These calculated values have been blurred a little, so none is exact.

Applied to diffusion of interstitial B in monoclinic ZrO2 (+3 charge state), approximate r²SCAN gives the upper bound for the barrier height of long-range 3-D migration as about 2.84 eV.
If you need the upper bound on the migration barrier in the (1 0 0) plane for diffusion of interstitial Sn in β-Ga2O3 (+4 charge state) (remark: r2SCAN's barrier changed by +0.36 eV from the smaller supercell to the larger, so it may not be converged in the cell's size; In r2SCAN a form with the displaced host atom further from the guest, or the host further rearranged, lies up to 0.5 eV below the lowest compact form), approximate r²SCAN gives about 2.0 eV.
For vacancy-assisted diffusion of substitutional Cu on Nb sites in bcc Nb, approximate r²SCAN gives the solute-vacancy binding energy (positive = attractive) as 0.29 eV.
For the migration barrier for 3D percolation for diffusion of interstitial Co in ordered zinc-blende SiGe (neutral, unpaired electrons: 1) (remark: The lowest form's or the saddle's largest moves, in the smaller cell and then in HSE06, add up to over 0.8 Å, so HSE06's value is less sure; In HSE06 the form with 3 unpaired electrons is 0.11 eV lower, and its own barrier is 0.89 eV), the approximate HSE value is about 0.13 eV.
Checked the approximate HSE E_b (isolated defects minus complex) for Fermi level at the valence band maximum for the (Sc_Ga + V_Ga) complex in wurtzite GaN (#186) (remark: Sc_Ga–v_Ga can rearrange into a lower defect) and got 0.33 eV.
Within approximate r²SCAN, the E(d = 5.91 Å) − E(nearest pair) for q = 0 (lowest found) for Be on In's site next to Si on In's site in zinc-blende InP (F-43m) comes to about -0.05 eV.
